Estimated by a model fitted to DFT

crystal & method & remark & work of separation [J/m²] \\
\hline
P-62m Pt2Ge(11-21) on P63/mmc BN(0001) & ML-predicted r2SCAN+rVV10 & this method failed a lab check: work of separation & 0.4 \\
TaN(11$\bar{2}$0) (P$\bar{6}$2m)/Lu(10$\bar{1}$1) & ML-predicted r2SCAN+rVV10 & - & 3.97 \\
Pd$_{2}$Si(11$\bar{2}$1)/WS$_{2}$(0001) & ML-predicted r2SCAN+rVV10 & this method failed a lab check: work of separation & 0.58 \\
NbP(101)/La$_{2}$O$_{2}$S(0001) & ML-predicted r2SCAN+rVV10 & this method failed a lab check: work of separation & 1.3 \\
Mg(10$\bar{1}$0)/Zr$_{5}$Ge$_{3}$(0001) & ML-predicted r2SCAN+rVV10 & - & 1.86 \\
ZrGeTe$_{4}$(010)/MoO$_{3}$(100) & ML-predicted r2SCAN+rVV10 & - & 0.25 \\
Si(110)/Cu$_{2}$HgGeS$_{4}$(110) & ML-predicted r2SCAN+rVV10 & - & 1.9 \\
hexagonal C(0001)/CuAl(11$\bar{2}$) & ML-predicted r2SCAN+rVV10 & - & 0.49 \\